1. amorphous Si92Al8 oxynitride with 16% N: an ML model of a learned potential density (d) 2.4 g/cm^3
2. TiSi2 (001) [Cmcm]/KErS2 (0001) [R-3m] interface, fit 4: ML-r2SCAN+rVV10 with HSE06 band edges (remark: this method failed a lab check; 4f levels left out) φBn 3.0 eV
3. Fe2Al2Si3 (Pc), (0 1 0) surface plane: ML-PBEsol work function Φ 4.6 eV
4. Cr (110) [Im-3m]/Ca (111) [Fm-3m] junction: ML-r2SCAN+rVV10 (remark: this method failed a lab check) separation work 2.3 J/m^2
5. Sr3B2S6 (C2/c), substitutional Si on the B site: ML-HSE06 (remark: further charges may be stable) (0/-) thermodynamic transition level above the valence band edge 2.2 eV
6. NaYb2Fe2N3 (C2/c): ML-r2SCAN ΔHf -0.8 eV/atom
7. MnSi35C36 (P3m1): ML-r2SCAN G 179 GPa
8. GaN–a-Ta0.5Tb0.5O1.71N0.19 interface: ML-r2SCAN with hybrid band edges (remark: a learned potential made the glass; this method failed a lab check; 4f levels left out) conduction band offset (insulator minus the semiconductor) 1.4 eV